Learned estimates of DFT results (not first-principles results):

When melt-quenched amorphous Ga–Ge–S (42 at.% Ga, 13 at.% Ge and 45 at.% S) is calculated with ML-r2SCAN+rVV10 (remark: a learned potential made the glass), the formation energy is -0.5 eV atom⁻¹.
We ran ML-r²SCAN on a-Co–Ni–B (56 at.% Co, 24 at.% Ni and 20 at.% B) (remark: a learned potential made the glass) and found that its formation energy is 0.0 eV atom⁻¹.